Rough figures, taken from calculations and perturbed at random.

In the case of Al on Ga's site next to N on O's site in β-Ga2O3 (C2/m), the lowest calculated energy vs. the NN pair (charge -1, separation 3.64 Å) from approximate DFT-r2SCAN is about -0.14 eV.
[approximate DFT-r2SCAN] The lowest calculated energy vs. the NN pair (charge +2, separation 5.91 Å) for O on P's site next to S on P's site in zinc-blende InP (F-43m) is -0.22 eV.
In the case of the B_Si-N_Si associate in diamond cubic Si (Fd-3m, #227), the lowest calculated energy vs. the NN pair (charge 0, separation 3.85 Å) from approximate DFT-r2SCAN is about 0.05 eV.
The approximate DFT-r2SCAN number for the lowest calculated energy vs. the NN pair (charge 0, separation 4.24 Å) of the F_O-La_Hf associate in tetragonal HfSiO4 (I41/amd, #141) is 0.51 eV.
We report the approximate DFT-r2SCAN lowest calculated energy vs. the NN pair (charge -2, separation 4.64 Å) for the F_O-V_La associate in rhombohedral perovskite LaAlO3 as 0.2 eV.
If you need the lowest calculated energy vs. the NN pair (charge +3, separation 3.81 Å) for the Nb_Sn-V_O associate in tetragonal rutile SnO2, approximate DFT-r2SCAN gives 0.21 eV.
Density functional theory with approximate DFT-r2SCAN puts the lowest calculated energy vs. the NN pair (charge +2, separation 5.35 Å) for Ge on Y's site next to Zr on Y's site in cubic Y2O3 (Ia-3) at about -0.09 eV.
The lowest calculated energy vs. the NN pair (charge 0, separation 3.96 Å) that approximate DFT-r2SCAN assigns to the F_O-Sc_Zr associate in monoclinic ZrO2 is 0.30 eV.
